Estimates for ideal, clean interfaces

When P6/mmm BaAg5(11-21) on P42/mnm MoO2(101) is calculated with surrogate r²SCAN+rVV10, the work of separation W_sep is 1.49 J m-2.

We ran surrogate r²SCAN+rVV10 on P6_3/mmc PtSb(10-11)/P4/mmm TaRu(111) and found that its work of separation W_sep is 3.57 J m-2.

When P3_121 GeO2(10-11)/Fm-3m LiI(110) is calculated with surrogate r²SCAN+rVV10, the work of separation W_sep is 0.9 J m-2.

When Pm-3m ThTe(111)/Fd-3m PrMg2(111) is calculated with surrogate r²SCAN+rVV10, the work of separation W_sep is 1.73 J m-2.

When Pm-3m ZrIr3(111)/P6_3/mmc Nb2GaC(0001) is calculated with surrogate r²SCAN+rVV10, the work of separation W_sep is 5.61 J m-2.

When I4/mcm Ir3Si(001) on Fd-3m LaRh2(110) is calculated with surrogate r²SCAN+rVV10, the work of separation W_sep is 4.29 J m-2.

When P6_3/mmc Mg(0001)/P6_3mc ZnO(11-20) is calculated with surrogate r²SCAN+rVV10 (remark: this method failed a lab check: work of separation), the work of separation W_sep is 1.46 J m-2.

We ran surrogate r²SCAN+rVV10 on Fm-3m Ni(100)/Immm K2PtS2(001) (remark: this method failed a lab check: work of separation) and found that its work of separation W_sep is 0.55 J m-2.

When P-4m2 AlGaAs2(100) [zincblende (110)]/P4mm PbTiO3(100) is calculated with surrogate r²SCAN+rVV10, the work of separation W_sep is 1.06 J m-2.

We ran surrogate r²SCAN+rVV10 on Cmcm CaAg(010)/P6/mmm LaGa2(10-11) and found that its work of separation W_sep is 1.46 J m-2.

When P42/mnm MoO2(001) on Pnma Ca2Sn(100) is calculated with surrogate r²SCAN+rVV10 (remark: this method failed a lab check: work of separation), the work of separation W_sep is 1.77 J m-2.

When Pm-3m TiRu(100)/P6_3/mmc SrCuAs(10-10) is calculated with surrogate r²SCAN+rVV10 (remark: this method failed a lab check: work of separation), the work of separation W_sep is 2.01 J m-2.

We ran surrogate r²SCAN+rVV10 on Pm-3m YZn(100)/I4/mcm Cr5B3(001) and found that its work of separation W_sep is 3.93 J m-2.

When P-3m1 SiTe2(0001)/P4_12_12 TeO2(110) is calculated with surrogate r²SCAN+rVV10 (remark: this method failed a lab check: work of separation), the work of separation W_sep is 0.22 J m-2.

We ran surrogate r²SCAN+rVV10 on Sb(0001) on TiN(001) (rock salt structure) (remark: this method has passed no lab check, and failed one on pairs that react) and found that its work of separation W_sep is 0.71 J m-2.

When Pm-3m CoAl(110)/R32 Ni3Se2(10-11) is calculated with surrogate r²SCAN+rVV10, the work of separation W_sep is 1.97 J m-2.

We ran surrogate r²SCAN+rVV10 on Pm-3m NbIr3(100) on Pm-3m TaIr3(100) and found that its work of separation W_sep is 7.98 J m-2.

When R-3m RbErS2(0001)/R-3m RbTmO2(0001) is calculated with surrogate r²SCAN+rVV10, the work of separation W_sep is 0.53 J m-2.

When RuAl(110)/HfSiO4(100) (zircon type) is calculated with surrogate r²SCAN+rVV10 (remark: this method failed a lab check: a work of adhesion's change between two substrates), the work of separation W_sep is 1.01 J m-2.

We ran surrogate r²SCAN+rVV10 on Fm-3m Pb(100)/C2/m Ta2Te3(20-1) and found that its work of separation W_sep is 0.5 J m-2.

We ran surrogate r²SCAN+rVV10 on Pm-3m PdCu3(100)/Im-3m Nb(100) and found that its work of separation W_sep is 3.77 J m-2.

When Fm-3m TiC(100)/P4/mbm Mo3B2(100) is calculated with surrogate r²SCAN+rVV10, the work of separation W_sep is 4.31 J m-2.

When I4/mmm NbPd3(112)/Fm-3m PrH2(110) is calculated with surrogate r²SCAN+rVV10, the work of separation W_sep is 2.27 J m-2.

When Im-3m W(110)/I4_1/amd Sn(110) is calculated with surrogate r²SCAN+rVV10, the work of separation W_sep is 3.21 J m-2.